# Values estimated by a neural network for materials that may not exist (not first-principles results)

## Hg0.1875Zn0.25Cd0.4375Mg0.125Te/CdTe on CdTe(110)
ML-HSE06 + spin-orbit coupling results
remark: this method failed a lab check
ΔEv (Hg0.1875Zn0.25Cd0.4375Mg0.125Te relative to CdTe): 0.06 eV

## Al0.75Ga0.25As0.375P0.625/ZnS heterostructure, (110) orientation, at the in-plane lattice constant of Ge
ML-HSE06 + spin-orbit coupling results
remark: this method failed a lab check
ΔEv (Al0.75Ga0.25As0.375P0.625 relative to ZnS): 0.94 eV

## GaAsSb (37.5% Sb)/In0.5625Al0.0625Ga0.375As0.5Sb0.5 heterostructure, (110) orientation, at the in-plane lattice constant of GaAs
ML-HSE06 + spin-orbit coupling results
remark: this method failed a lab check
ΔEv (GaAs0.625Sb0.375 relative to In0.5625Al0.0625Ga0.375As0.5Sb0.5): -0.31 eV

## In0.5625Ga0.4375As0.1875P0.8125/Al0.3125Ga0.6875As0.875P0.125 heterostructure, (110) orientation, at the in-plane lattice constant of Ge
ML-HSE06 + spin-orbit coupling results
remark: this method failed a lab check
ΔEv (In0.5625Ga0.4375As0.1875P0.8125 relative to Al0.3125Ga0.6875As0.875P0.125): -0.05 eV